Surrogate-model predictions for known or invented materials (not calculations):

Within ML-r2SCAN meta-GGA, the silver yttrium selenide AgYSe$_2$ (P3m1) (temperature: 300) is found to have a κ$_L$ (avg., isotopically pure, 300 K, r2SCAN-BTE) of 0.96 W/m·K.

Within ML-r²SCAN+U, K3FeF6 (Fm-3m) (at 300 K) is found to have an isotopically pure κ$_{ph}$ of 1.17 W/m·K.

SrZnS$_2$O$_8$ (R$\bar{3}$) (at 300 K) was studied in ML-r2SCAN meta-GGA, where its isotopically pure κ$_{ph}$ equals 1.90 W/m·K.

Within ML-r2SCAN meta-GGA, Bi$_2$NdO$_4$I (P4/mmm) is found to have a κ$_L$ (avg., isotopically pure, 300 K, r2SCAN-BTE) of 5.3 W/m·K.

CuAgCsPTe$_4$ (Pna2$_1$) (temperature: 300) was studied in ML-r²SCAN+rVV10, where its κ$_L$ (avg., isotopically pure, 300 K, r2SCAN-BTE) equals 0.35 W/m·K.

Within ML-r2SCAN meta-GGA, the silver lead fluoride AgPbF$_4$ (C2/m) (at 300 K) is found to have an isotopically pure κ$_{ph}$ of 1.21 W/m·K.

Within ML-r2SCAN meta-GGA, the yttrium platinum fluoride YPtF$_7$ (P2$_1$) is found to have a κ$_L$ (avg., isotopically pure, 300 K, r2SCAN-BTE) of 1.52 W/m·K.

Within ML-r2SCAN meta-GGA, MgTiRhGa intermetallic (F$\bar{4}$3m) is found to have a κ$_L$ (avg., isotopically pure, 300 K, r2SCAN-BTE) of 7.6 W/m·K.

Within ML-r²SCAN+rVV10, TlSnGeSeO (P1) is found to have a κ$_L$ (avg., isotopically pure, 300 K, r2SCAN-BTE) of 0.88 W/m·K.

Nd$_2$TeS$_4$ (I4/m) was studied in ML-r²SCAN+rVV10, where its κ$_L$ (avg., isotopically pure, 300 K, r2SCAN-BTE) equals 3.20 W/m·K.

Al2Cd3Ag6Sb4Se10S4 (P1) (temperature: 300) was studied in ML-r2SCAN meta-GGA, where its κ$_L$ (avg., isotopically pure, 300 K, r2SCAN-BTE) equals 0.39 W/m·K.

Within ML-r2SCAN meta-GGA, the lithium lanthanum tantalum oxide LiLa$_2$TaO$_6$ (C2/m) (at 300 K) is found to have an isotopically pure κ$_{ph}$ of 2.84 W/m·K.

Within ML-r2SCAN meta-GGA, the calcium beryllium zinc phosphide CaBe$_{12}$Zn$_{14}$P$_{18}$ (Cmm2) (at 300 K) is found to have an isotopically pure κ$_{ph}$ of 3.3 W/m·K.

Within ML-r2SCAN meta-GGA, the indium tungsten nitride InWN$_3$ (C2/c) (at 300 K) is found to have an isotopically pure κ$_{ph}$ of 8.3 W/m·K.

Within ML-r2SCAN meta-GGA, Gd2RuO5 (Pnma) (at 300 K) is found to have an isotopically pure κ$_{ph}$ of 6.4 W/m·K.

Within ML-r2SCAN meta-GGA, ScNa3Si6O15 (C2/m, no. 12) is found to have a κ$_L$ (avg., isotopically pure, 300 K, r2SCAN-BTE) of 2.04 W/m·K.